A fitted model's guesses for real and hypothetical materials

[ML-r²SCAN+rVV10] Tm2O3 (Fddd), neutral O vacancy, O-rich: defect formation energy = 7.12 eV
[ML-r²SCAN+rVV10] SnRaAs2 (Ama2, orthorhombic), point defect Va_Sn⁰, μ_Sn at the Sn-rich limit: defect formation energy = 1.81 eV
[ML-r²SCAN] HfYN2 (Pnma, orthorhombic), point defect Va_N⁰, μ_N at the N-rich limit: defect formation energy = 4.15 eV
[ML-r²SCAN] AuAgZrMg (F-43m, cubic), point defect Va_Au⁰, μ_Au at the Au-rich limit: defect formation energy = 2.37 eV
[ML-r²SCAN+rVV10] RbLuS2 (R-3m), neutral S vacancy, S-rich: defect formation energy = 5.29 eV
[ML-r²SCAN] CdAgS2 (C2/m, monoclinic), point defect Va_S⁰, μ_S at the S-rich limit: defect formation energy = 0.72 eV
[ML-r²SCAN] Nb3LiO5F6 (C2/c, monoclinic), point defect Va_O⁰, μ_O at the O-rich limit: defect formation energy = 5.13 eV
[ML-r²SCAN] C8H9BrOS (P-1, triclinic), point defect Va_Br⁰, μ_Br at the Br-rich limit: defect formation energy = 2.07 eV
[ML-r²SCAN] ErCo3Si2 (C2/m), neutral Co vacancy, Co-rich: defect formation energy = 1.24 eV
[ML-r²SCAN] HgHf3C2 (P6_3/mmc, hexagonal), point defect Va_C⁰, μ_C at the C-rich limit: defect formation energy = 3.20 eV
[ML-r²SCAN] CrTi2 (I4/mmm, tetragonal), point defect Va_Cr⁰, μ_Cr at the Cr-rich limit: defect formation energy = 1.50 eV
[ML-r²SCAN] TaHf6ScGe16 (P1, triclinic), point defect Va_Ge⁰, μ_Ge at the Ge-rich limit: defect formation energy = 0.73 eV
[ML-r²SCAN] Ac2BaO4 (Pnma, orthorhombic), point defect Va_Ba⁰, μ_Ba at the Ba-rich limit: defect formation energy = 7.40 eV
[ML-r²SCAN] Pt4HgZnSc3La3 (Cm, monoclinic), point defect Va_Pt⁰, μ_Pt at the Pt-rich limit: defect formation energy = 2.88 eV
[ML-r²SCAN] AlBiSr2O5 (Pc, monoclinic), point defect Va_Sr⁰, μ_Sr at the Sr-rich limit: defect formation energy = 8.41 eV
[ML-r²SCAN] Ga12PdNd2 (P4/nbm, tetragonal), point defect Va_Nd⁰, μ_Nd at the Nd-rich limit: defect formation energy = 3.49 eV
[ML-r²SCAN+rVV10] GaHgCl3 (P2_1, monoclinic), point defect Va_Cl⁰, μ_Cl at the Cl-rich limit: defect formation energy = 2.63 eV
[ML-r²SCAN] Zn7BeIn8Al8O32 (Fmm2), neutral Al vacancy, Al-rich: defect formation energy = 12.03 eV
[ML-r²SCAN] barium bismuth oxide (BaBiO3) (R-3, rhombohedral), point defect Va_Bi⁰, μ_Bi at the Bi-rich limit: defect formation energy = 3.57 eV
[ML-r²SCAN] Cu3BaSi (P4mm, tetragonal), point defect Va_Ba⁰, μ_Ba at the Ba-rich limit: defect formation energy = 2.71 eV
[ML-r²SCAN+rVV10] BiIrAs (P2_1/c, monoclinic), point defect Va_Ir⁰, μ_Ir at the Ir-rich limit: defect formation energy = 2.91 eV
[ML-r²SCAN+rVV10] Na2H3IO6 (R3), neutral O vacancy, O-rich: defect formation energy = 1.32 eV
[ML-r²SCAN] Hf2MgLi2N4 (P3m1, trigonal), point defect Va_N⁰, μ_N at the N-rich limit: defect formation energy = 4.03 eV
[ML-r²SCAN] Hf2Rh3Ga2 (R-3m), neutral Ga vacancy, Ga-rich: defect formation energy = 2.03 eV
[ML-r²SCAN] Zn9Ni4Y11 (Cmmm, orthorhombic), point defect Va_Ni⁰, μ_Ni at the Ni-rich limit: defect formation energy = 1.00 eV
[ML-r²SCAN] BaP4O10 (P4_12_12, tetragonal), point defect Va_O⁰, μ_O at the O-rich limit: defect formation energy = 3.56 eV
[ML-r²SCAN] PtPdNiTa (Pmmm, orthorhombic), point defect Va_Ta⁰, μ_Ta at the Ta-rich limit: defect formation energy = 1.00 eV
[ML-r²SCAN+U] VSbO3 (R-3c, rhombohedral), point defect Va_V⁰, μ_V at the V-rich limit: defect formation energy = 4.32 eV
[ML-r²SCAN] In2Cu3Hf2 (P1, triclinic), point defect Va_In⁰, μ_In at the In-rich limit: defect formation energy = 2.14 eV
[ML-r²SCAN] Zn4Fe3RhSe4F4 (P4/nmm), neutral F vacancy, F-rich: defect formation energy = 4.75 eV
[ML-r²SCAN] InIrCa (P-62m, hexagonal), point defect Va_In⁰, μ_In at the In-rich limit: defect formation energy = 2.11 eV
[ML-r²SCAN] ZrLi2K2Se4 (C2/m, monoclinic), point defect Va_Zr⁰, μ_Zr at the Zr-rich limit: defect formation energy = 7.34 eV